Estimated by a model fitted to DFT

Formula & System & Theory & Remark & E$_{c}$ − ε(+2/+1) [eV] \\
\hline
α-quartz silica & beryllium–carbon defect pair ($\mathrm{Be_{i}}$–$\mathrm{C_{O}}$) & surrogate HSE06 & shallow levels aren't counted & 6.63 \\